Task: estimate the ML-r2SCAN with HSE06 band edges result for the β-Ga2O3 (100)/C49-TiSi2 interface (remark: this method failed a lab check).
Answer: p-type Schottky barrier height 4.1 eV

Q: What does ML-r2SCAN with HSE06 band edges give for the Si (110)/Ni3Sn4 interface, with B segregated at the interface (remark: this method failed a lab check)?
A: The p-type Schottky barrier height is 0.4 eV.

Q: What does ML-r2SCAN with HSE06 band edges give for CuAl2 on Ge(001) (remark: this method failed a lab check)?
A: The p-type Schottky barrier height is 0.1 eV.

Q: What does ML-r2SCAN with HSE06 band edges give for the InGaAs2 (110)/MgRh interface (remark: this method failed a lab check)?
A: The p-type Schottky barrier height is 0.5 eV.

Task: estimate the ML-r2SCAN with HSE06 band edges result for the Si (111)/AuCu3 interface, with F segregated at the interface (remark: this method failed a lab check).
Answer: p-type Schottky barrier height 0.5 eV

Q: What does ML-r2SCAN with HSE06 band edges give for the AlGaN2 (10-10)/Hf3Rh5 interface (remark: this method failed a lab check)?
A: The p-type Schottky barrier height is 2.4 eV.

Task: estimate the ML-r2SCAN with HSE06 band edges result for Ca5Si3 on Ge(001) (remark: this method failed a lab check).
Answer: p-type Schottky barrier height 0.2 eV

Q: What does ML-r2SCAN with HSE06 band edges give for the ZnS (001)/TiSe interface (remark: this method failed a lab check)?
A: The p-type Schottky barrier height is 2.2 eV.

Q: What does ML-r2SCAN with HSE06 band edges give for the 3C-SiC (110)/GdB6 interface (remark: this method failed a lab check; 4f levels left out)?
A: The p-type Schottky barrier height is 1.5 eV.

Task: estimate the ML-r2SCAN with HSE06 band edges result for the O-terminated diamond (111)/YGa6 interface (remark: this method failed a lab check).
Answer: p-type Schottky barrier height 1.3 eV

Task: estimate the ML-r2SCAN with HSE06 band edges result for VCoSi on Si(001), with segregated Ca (remark: this method failed a lab check).
Answer: p-type Schottky barrier height 0.7 eV

Task: estimate the ML-r2SCAN with HSE06 band edges result for the CdSe (10-10)/Nb3Ir interface (remark: this method failed a lab check).
Answer: p-type Schottky barrier height 1.6 eV

Task: estimate the ML-r2SCAN with HSE06 band edges result for the Si (100)/BaSi6 interface (remark: this method failed a lab check).
Answer: p-type Schottky barrier height 0.6 eV

Task: estimate the ML-r2SCAN with HSE06 band edges result for the Ga2AsP (110)/Pt3Zn interface (remark: this method failed a lab check).
Answer: p-type Schottky barrier height 0.7 eV

Task: estimate the ML-r2SCAN with HSE06 band edges result for the AlGaSb2 (001)/Ir2Si interface (remark: this method failed a lab check).
Answer: p-type Schottky barrier height 0.3 eV

Task: estimate the ML-r2SCAN with HSE06 band edges result for the AlN (000-1)/TiGe2 interface (remark: this method failed a lab check).
Answer: p-type Schottky barrier height 3.3 eV